Machine-learning estimates, not calculations

| Crystal | Theory | Remark | Work of separation [J/m²] |
|---|---|---|---|
| Im-3m Mo(110) on Fm-3m BaF2(110) | ML-r²SCAN+rVV10 | this method failed a lab check: work of separation | 0.6 |
| AgYTe₂ (100) with a Pd (100) overlayer | ML-r²SCAN+rVV10 | this method failed a lab check: work of separation | 2.4 |
| Mo₂N (100) with a Hf₅Si₃ (101̄1) overlayer | ML-r²SCAN+rVV10 | - | 3.5 |
| LaRhO₃ (001) with a NdRhO₃ (001) overlayer | ML-r²SCAN+rVV10 | - | 3.3 |
| Os(0001) on KCl(110) (rock salt structure) | ML-r²SCAN+rVV10 | this method failed a lab check: a work of adhesion's change between two substrates | 0.6 |
| TiTe₂ (0001) with a Ti (101̄0) overlayer | ML-r²SCAN+rVV10 | - | 2.1 |
| Fm-3m CoSi2(110) on I-42m Cu2CdSnS4(001) | ML-r²SCAN+rVV10 | this method failed a lab check: work of separation | 0.9 |
| cubic CdS (100) with a GaAs (100) overlayer | ML-r²SCAN+rVV10 | - | 2.2 |
| CuAu (001) with a tetragonal MoO₂ (101) overlayer | ML-r²SCAN+rVV10 | - | 2.2 |
| TiAl (001) with a TiIr₃ (100) overlayer | ML-r²SCAN+rVV10 | - | 7.5 |
| Ni₃Sn₄ (001) with an In (110) overlayer | ML-r²SCAN+rVV10 | - | 1.5 |
| tetragonal GeO₂ (101) with a FeCo (110) overlayer | ML-r²SCAN+rVV10 | this method failed a lab check: work of separation | 2.3 |